SmVS2O8 [P21/c] by ML-r2SCAN+rVV10 => E$_{CB2}$ − E$_{CB1}$ 0.07 eV
C$_{10}$H$_{10}$Li$_{2}$O$_{8}$P$_{2}$ [P2$_{1}$/c, no. 14] by ML-r2SCAN+rVV10 => energy of cohesion 5.07 eV/atom
Al2SnS5 [Pbam] by ML-DFT (r2SCAN) => estimated change in the smallest direct energy gap per unit volumetric strain -0.09 eV
MnInBr3 [Pnma] by ML-r2SCAN+U+rVV10 shifted to the HSE06 gap => maximum theoretical PV efficiency for a 0.5-micrometer-thick absorber (direct absorption only) 2.5 %
CsTiIO$_{6}$ [P312, no. 149] by ML-DFT (r2SCAN) => c-axis electron effective mass 5.6 m_e
BaMgGeSe4 [Imm2] by ML-r2SCAN and r2SCAN+rVV10 => lattice contribution to the static dielectric constant 4.56
Cr$_{4}$SnPo$_{8}$ [F$\bar{4}$3m, no. 216] by ML-DFT (r2SCAN) => density of states at the Fermi energy 0.172 per eV per atom
RbLiZnS$_{2}$ [I$\bar{4}$m2, no. 119] by ML-r2SCAN shifted to the HSE06 gap => refractive index along the c axis at 589 nm 2.10